crystal, space group, case, method, remark, result
Ag3 Ca3 Cl15 Rb1 Tl2 U1, "P21/c, monoclinic", -, ML-DFT-HSE06, -, estimated Eg 3.04 eV
Ga2 Mg1 Ru3 Zr6, "I-4, tetragonal", -, ML-DFT-r2SCAN, -, Drude plasma frequency 1.70 eV
orthorhombic Cu2MgSiS4(010)/cubic BaSnO3(100) heterointerface, -, -, ML-r2SCAN+rVV10 with HSE06 band edges, -, VBO (Cu2MgSiS4 − BaSnO3) 1.47 eV
Np1 Ra2 S6, "P42/nmc, tetragonal", S_Ra center, ML-DFT-HSE06, further charges may be stable, donor level (1+/0) above Ev 0.40 eV